Output of a DFT surrogate for possibly hypothetical materials (not first-principles results)

| compound | symmetry | theory | mean κ_lat at room temperature with no phonon–isotope scattering (r2SCAN phonon BTE) [W m-1 K-1] |
|---|---|---|---|
| CsAcWO₅ | I4/mmm | ML-r²SCAN | 2.29 |